Machine-learning estimates, not calculations

monoclinic HfO4Zr (No. 7), Hf_{O}–Mg_{Hf} complex, an ordered alloy by estimated HSE06 hybrid DFT (remark: shallow levels aren't counted) => (4+/2+) defect level above the top of the valence band 2.79 eV
monoclinic HfO2 (P21/c), Fe on Hf's site next to La on Hf's site by ML-HSE06 hybrid DFT (remark: shallow levels aren't counted) => acceptor ionization energy (0/-) 0.95 eV